Properties predicted by machine learning for known or invented materials

We ran ML-r2SCAN meta-GGA on LaRu2 on O-terminated diamond (111) and found that its interfacial energy σ is -4.72 J m⁻².